- intermetallic Mg2Au in I4/mcm, no. 140, (211) facet: ML-r2SCAN meta-GGA direction-averaged surface stress (tensile positive) 0.66 N/m
- cobalt germanide (Co13Ge2) in P-1, no. 2: ML-r2SCAN meta-GGA largest site-resolved magnetic moment 2.00 Bohr magnetons